formula	symmetry	case	theory	remark	result
C3 La2 N24 Ru6 Sn9	Pnma	neutral C-site vacancy (V_C), C-rich	ML-DFT (r2SCAN)	-	formation energy 1.98 eV
B3 Ca1 Ge1	P1	-	ML-DFT (r2SCAN)	-	r2SCAN-calculated ε_inf 10.2
Ir(100) contact to ML HfSe2	-	-	ML-r2SCAN+rVV10	-	unrelaxed work of separation W_sep 1.54 J/m2
Ba2 Gd1 O6 Yb1	R-3	-	ML-DFT (r2SCAN)	-	electron band mass 12.7 m₀
rhombohedral CaCN2(11-20)/tetragonal Pb2ZrTiO6(110) [perovskite (100)] heterojunction	-	-	ML-r2SCAN+rVV10 with HSE06 band edges	-	ΔE_v (CaCN2 relative to Pb2ZrTiO6) 0.34 eV
As2 Ca1 Sn1	R-3m	-	ML-r2SCAN+rVV10	-	B_0 61 GPa
Cu5 Sm4 Ti7 (1 0 2)	I-42m	-	ML-DFT (r2SCAN)	-	surface formation energy 1.50 J/m2
rhombohedral B6O(0001) covered by cubic HfN(100)	-	-	ML-r2SCAN+rVV10 with HSE06 band edges	this method failed a lab check	electron injection barrier 0.55 eV